Approximate values from a learned model for known or invented materials.

| Compound | Symmetry | Theory | Formation enthalpy [eV per atom] |
|---|---|---|---|
| rhombohedral CdZn7Ni8O16 | R-3m | ML-r2SCAN+U | -1.38 |
| Hf3NbC4 | Cmmm | ML-r2SCAN | -0.99 |
| monoclinic Sb2B4O8(C2O4) | C2/c | ML-r2SCAN+rVV10 | -1.85 |
| Sr2OS | P4/nmm | ML-HSEsol | -2.57 |